# Machine-learning estimates for possibly hypothetical materials (not simulated directly)

Calculations on Au5Tl3S4 [Pmc2_1] with ML-r2SCAN yield an electron effective mass m* of 0.5 mₑ.
With ML-r2SCAN, we obtain for GdAgO2 [R-3m] an electron effective mass m* of 0.7 mₑ.
With ML-r2SCAN+U, we obtain for Fe8V2ZrP7O36 [P1] an electron effective mass m* of 21 mₑ.
With ML-r2SCAN, we obtain for MgSnAs2O8 [C2/m] an electron effective mass m* of 0.4 mₑ.